Approximate values from a learned model for real and hypothetical materials (not calculations)

Within ML-DFT (r2SCAN), a neutral Ag vacancy in AgZnPS3 (Cc) (Ag-rich) is found to have an energy of formation of 1.0 eV.

Within ML-DFT (r2SCAN), a neutral Na vacancy (V_Na) in Al3NaAs2Se2 (#115) (under sodium-rich conditions) is found to have an energy of formation of 2.2 eV.

Within ML-DFT (r2SCAN), a neutral Pt vacancy (V_Pt) in TiPt3 (#221) (under platinum-rich conditions) is found to have an energy of formation of 1.6 eV.

Within ML-DFT (r2SCAN), a neutral Ti vacancy in Ti2Ga2Al (Cmc21) (Ti-rich) is found to have an energy of formation of 2.2 eV.

Within ML-DFT (r2SCAN), a neutral Sn vacancy (V_Sn) in Sn3Au8Ba3 (#58) (under tin-rich conditions) is found to have an energy of formation of 1.1 eV.

A neutral Al vacancy (V_Al) in HfAlF7 (#2) (under aluminum-rich conditions) was studied in ML-DFT (r2SCAN), where its energy of formation equals 16.5 eV.

Within ML-r²SCAN+rVV10, a neutral Na vacancy (V_Na) in NaYBaSe3 (#186) (under sodium-rich conditions) is found to have an energy of formation of 3.1 eV.

Within ML-DFT (r2SCAN), a neutral P vacancy (V_P) in Zr2PaP3 (#164) (under phosphorus-rich conditions) is found to have an energy of formation of 3.8 eV.

A neutral Si vacancy (V_Si) in Si7B5N7 (#8) (under silicon-rich conditions) was studied in ML-DFT (r2SCAN), where its energy of formation equals 2.6 eV.

A neutral Pd vacancy in Y3Pd4Sn4 (I-42m) (Pd-rich) was studied in ML-DFT (r2SCAN), where its energy of formation equals 1.4 eV.

A neutral Pt vacancy in KPtTiTe3 (Cmcm) (Pt-rich) was studied in ML-r²SCAN+rVV10, where its energy of formation equals 0.9 eV.

A neutral Tb vacancy (V_Tb) in TbFeHf (#59) (under terbium-rich conditions) was studied in ML-DFT (r2SCAN), where its energy of formation equals 2.6 eV.

A neutral O vacancy (V_O) in Ga2Cu3SrSb2O12 (#201) (under oxygen-rich conditions) was studied in ML-DFT (r2SCAN), where its energy of formation equals 3.8 eV.

Within ML-DFT (r2SCAN), a neutral Rh vacancy (V_Rh) in Au8Rh3Pt24La9Ba10 (#194) (under rhodium-rich conditions) is found to have an energy of formation of 0.7 eV.

Within ML-r²SCAN+rVV10, a neutral Ca vacancy (V_Ca) in CaTe (#181) (under calcium-rich conditions) is found to have an energy of formation of 5.3 eV.

A neutral In vacancy in La34VIn6Sn6 (P42/mnm) (In-rich) was studied in ML-DFT (r2SCAN), where its energy of formation equals 2.6 eV.

Within ML-DFT (r2SCAN), a neutral O vacancy (V_O) in LaHfO6As (#186) (under oxygen-rich conditions) is found to have an energy of formation of 2.5 eV.

Within ML-DFT (r2SCAN), a neutral S vacancy in Zn2P2S7 (C2) (S-rich) is found to have an energy of formation of 1.4 eV.

Within ML-DFT (r2SCAN), a neutral Na vacancy in Ba7NaSi2Pt5Au4 (P3m1) (Na-rich) is found to have an energy of formation of 0.8 eV.

A neutral O vacancy in Li2Co3TaO8 (P63mc) (O-rich) was studied in ML-r²SCAN+rVV10, where its energy of formation equals 3.9 eV.

Within ML-DFT (r2SCAN), a neutral Te vacancy (V_Te) in Pt3CTe (#14) (under tellurium-rich conditions) is found to have an energy of formation of 2.0 eV.

Within ML-DFT (r2SCAN), a neutral N vacancy (V_N) in ThMgN2 (#141) (under nitrogen-rich conditions) is found to have an energy of formation of 3.5 eV.

Within ML-r²SCAN+U, a neutral O vacancy (V_O) in Ga2O3 (#206) (under oxygen-rich conditions) is found to have an energy of formation of 5.1 eV.

A neutral Au vacancy (V_Au) in AgAuNd (#12) (under gold-rich conditions) was studied in ML-DFT (r2SCAN), where its energy of formation equals 1.6 eV.